amorphous La59Sr30Si11 oxide by an ML model of a learned potential → volumetric mass density 5.23 g/cm^3